Properties predicted by machine learning for possibly hypothetical materials:

compound	functional	remark	n-type SBH [eV]
Lu(0001) [P6₃/mmc]/KLuS₂(0001) [R3̄m] contact	ML-r2SCAN+rVV10 with HSE06 band edges	this method failed a lab check	3.09
Pm-3m SrHg(100) on I41/amd TiO2(101)	ML-r2SCAN+rVV10 with HSE06 band edges	this method failed a lab check	0.03
Fm-3m Cu(100) on R-3c IrF3(01-12)	ML-r2SCAN+rVV10 with HSE06 band edges	this method failed a lab check	2.29
PaN(100) [Fm3̄m]/HgCdTe₂(001) [P4̄m2] [zincblende (100)] contact	ML-r2SCAN+rVV10 with HSE06 band edges	this method failed a lab check	-0.36
Im-3m W(110) on R-3m Ba3P2O8(0001)	ML-r2SCAN+rVV10 with HSE06 band edges	this method failed a lab check	4.15
Cu(111) [Fm3̄m]/SnO₂(110) [P4₂/mnm] contact	ML-r2SCAN+rVV10 with HSE06 band edges	this method failed a lab check	-0.12
FeRh(110) [Pm3̄m]/BP(110) [F4̄3m] contact	ML-r2SCAN+rVV10 with HSE06 band edges	this method failed a lab check	1.23
RuO₂(101) [P4₂/mnm]/AlPO₄(0001) [P3₁21] contact	ML-r2SCAN+rVV10 with HSE06 band edges	this method failed a lab check	4.33